In place of calculations or measurements, all entries below give a machine-learned model's estimate of what the named method would yield. Some random noise has been added.

Density functional theory with ML-HSE06 puts the neutral complex binding energy for the nearest-neighbour configuration of the N interstitial and the Sc-on-Y substitution in Y2O3 (Ia-3) at 0.91 eV.
Within the ML-HSE06 approximation, the binding energy (neutral pair relative to its separate neutral parts, positive if bound) for Mo substituting for W adjacent to the Na_W substitutional defect in monolayer WSe2 takes the value about 0.6 eV.
The ML-HSE06 result for the neutral complex binding energy of Sc on the Si sublattice adjacent to the In_Si substitutional defect in orthorhombic Si2N2O is about 0.3 eV.
For reference, the ML-HSE06 pair binding energy for a complex of Cu at an interstitial site and a single vanadium atom replacing Sn at nearest-neighbour separation in rutile SnO2 (remark: all defects neutral) is 0.8 eV.
The entry for one Ti atom in place of a host Ga atom and a single In vacancy in adjacent positions in the crystalline InGaZnO4, with Ga and Zn ordered in rows lattice records the ML-HSE06 neutral-pair binding energy (positive when the pair is more stable than its separate neutral parts) as 2.42 eV.
According to ML-HSE06, the defect-defect binding energy for the Cu interstitial adjacent to the F interstitial in Y2O3 (remark: all defects neutral) equals 3.87 eV.
Within ML-HSE06, the binding energy (cost of moving the two defects far apart, all species neutral) for the 1NN complex of Bi at a site normally held by S with the S monovacancy in WS2 (P63/mmc) comes to 0.26 eV.
The value we adopt for the ML-HSE06 defect-pair binding energy (all species neutral, positive for attraction) of a defect pair in SnO (P4/nmm) with a single Na atom replacing Sn next to one Bi atom in place of a host O atom is 0.3 eV.
System: a single Cu atom replacing Sn directly beside the Si_Sn substitutional defect in SnO; functional: ML-HSE06; pair binding strength (energy by which the neutral pair lies below its separate neutral constituents): about 1.1 eV.
If you need the binding energy for the nearest-neighbour pair of an interstitial Sc atom and Al substituting for Zr in HfZrO4 (remark: all defects neutral), ML-HSE06 gives about 6.34 eV.
